Au₂Ta [P2₁/m, no. 11] | ML-r²SCAN | unscreened plasma energy of free electrons: 4.23 eV
Mn₃CS [Cmcm, no. 63] | ML-r²SCAN | unscreened plasma energy of free electrons: 1.92 eV
Hf₂TaFe₅ [Pbam, no. 55] | ML-r²SCAN | unscreened plasma energy of free electrons: 3.20 eV
BaSrFe₆Si₄ [P2₁, no. 4] | ML-r²SCAN | unscreened plasma energy of free electrons: 1.89 eV
Co₂AuSi [F4̄3m, no. 216] | ML-r²SCAN | unscreened plasma energy of free electrons: 5.35 eV
Ti₄C₂AsP [P6̄m2, no. 187] | ML-r²SCAN | unscreened plasma energy of free electrons: 3.58 eV
ScVW₂ [F4̄3m, no. 216] | ML-r²SCAN | unscreened plasma energy of free electrons: 4.01 eV
Ag7Zn2Ni3 [Imma] | ML-r²SCAN | unscreened plasma energy of free electrons: 5.40 eV
NiZn4 [Cmmm] | ML-r²SCAN | unscreened plasma energy of free electrons: 7.02 eV
Zn₄Ca₇Au [P3̄m1, no. 164] | ML-r²SCAN | unscreened plasma energy of free electrons: 3.37 eV
La3Mg2Cu4 [C2/m] | ML-r²SCAN | unscreened plasma energy of free electrons: 3.40 eV
Ca₈Si₈Ni₇HgO₈ [R3̄m, no. 166] | ML-r2SCAN+rVV10 | unscreened plasma energy of free electrons: 2.89 eV
WIr₂Zn [P4/mmm, no. 123] | ML-r²SCAN | unscreened plasma energy of free electrons: 6.93 eV
Na₅As₃ [I4/mcm, no. 140] | ML-r²SCAN | unscreened plasma energy of free electrons: 1.43 eV
Hf₄Mn₅Al [P4/mmm, no. 123] | ML-r²SCAN | unscreened plasma energy of free electrons: 3.35 eV
Li4MgPd6Ag4Si16 [F-43m] | ML-r²SCAN | unscreened plasma energy of free electrons: 3.27 eV
ScNiB₄ [Cmmm, no. 65] | ML-r²SCAN | unscreened plasma energy of free electrons: 3.60 eV
Ca₂MgNi₂ [C2/c, no. 15] | ML-r²SCAN | unscreened plasma energy of free electrons: 3.18 eV
Mn₆WIr₅ [Cmmm, no. 65] | ML-r²SCAN | unscreened plasma energy of free electrons: 3.83 eV
NiCa₁₁ [P6/mmm, no. 191] | ML-r²SCAN | unscreened plasma energy of free electrons: 2.90 eV
SrY₂₄Sc₃Zn₂Ga₆ [P4/mmm, no. 123] | ML-r²SCAN | unscreened plasma energy of free electrons: 1.58 eV
Sc₅AsSe₄ [P3̄1m, no. 162] | ML-r²SCAN | unscreened plasma energy of free electrons: 4.31 eV
Sc2InN [R-3m] | ML-r²SCAN | unscreened plasma energy of free electrons: 4.43 eV
BaAl₃Ca [Pm3̄m, no. 221] | ML-r²SCAN | unscreened plasma energy of free electrons: 3.41 eV